# Estimates from a network trained on simulations (not calculations)

Calculations on triclinic W2LaAs5 (P-1) with ML-r2SCAN+rVV10 yield a plasma frequency of 1.41 eV.
Calculations on trigonal CuCoSrSi (P-3m1) with ML-r²SCAN yield a plasma frequency of 4.24 eV.
With ML-r²SCAN, we obtain for As3Cr3Ag2 (Immm) a plasma frequency of 2.69 eV.
With ML-r²SCAN, we obtain for monoclinic Al6ZnLa2 (C2/m) a plasma frequency of 3.52 eV.
Calculations on tetragonal Ni4Cu4Ti21Y3 (I4/mcm) with ML-r²SCAN yield a plasma frequency of 1.57 eV.
Calculations on hexagonal GdZr6Al2PPt (P-62m) with ML-r²SCAN yield a plasma frequency of 2.77 eV.
Calculations on rhombohedral Mo2CoTi2 (R-3m) with ML-r²SCAN yield a plasma frequency of 3.73 eV.
Calculations on orthorhombic Co12Mn2P7 (Imma) with ML-r²SCAN yield a plasma frequency of 1.71 eV.
With ML-r²SCAN, we obtain for cubic ZnPd2Y (Fm-3m) a plasma frequency of 6.28 eV.
With ML-r²SCAN, we obtain for monoclinic RhPd3FeZn2Zr (Pm) a plasma frequency of 2.87 eV.
Calculations on Sc3Ni8Ga (R3m) with ML-r²SCAN yield a plasma frequency of 2.66 eV.
Calculations on La2Ni4CuP3 (P-4m2) with ML-r²SCAN yield a plasma frequency of 3.29 eV.